Machine-learning estimates, not calculations

surrogate HSE06 predicts that one Nb atom in place of a host Hf atom next to a single W atom replacing Hf in monoclinic HfO2 in P21/c (remark: shallow levels aren't counted) has a ε(+3/+2) referenced to the valence band edge of 2.67 eV. surrogate HSE06 predicts that the nearest-neighbour pair of a single O vacancy and O substituting for Zr in HfZrO4 in Pc (an ordered alloy) (remark: shallow levels aren't counted) has a thermodynamic -3/-4 level above the valence band of 4.64 eV. estimated HSE06 predicts that a single Cu atom replacing Sn and the Cl_O substitutional defect on neighbouring sites in rutile SnO2 (remark: shallow levels aren't counted) has a thermodynamic charge transition level (+2/+1) from the valence band of 0.18 eV. estimated HSE06 gives the 1NN complex of a single Ni interstitial with As occupying one O site in cubic Sc2O3 in Ia-3 (remark: shallow levels aren't counted) a thermodynamic charge transition level (0/-1) from the valence band of 3.8 eV. surrogate HSE06 gives a single P atom replacing O with a single Ti atom replacing Al as its nearest neighbour in sapphire (Al2O3) (remark: shallow levels aren't counted) a transition level above valence band (+6/+5) of 0.28 eV. surrogate HSE06 predicts that the O_i defect and Zn substituting for Zr on neighbouring sites in monoclinic ZrO2 (remark: shallow levels aren't counted) has a +2/+1 thermodynamic level (from VBM) of 0.84 eV. ML-estimated HSE06 gives the As_O substitutional defect next to Zr occupying one Ti site in anatase TiO2 (remark: shallow levels aren't counted) a position of the +2/+1 level above the VBM of 2.44 eV. surrogate HSE06 gives a nearest-neighbor pair of P on the S site and substitutional Li on the Mo sublattice in bulk 2H-MoS2 (remark: shallow levels aren't counted) a ε(-1/-2) referenced to the valence band edge of 0.79 eV.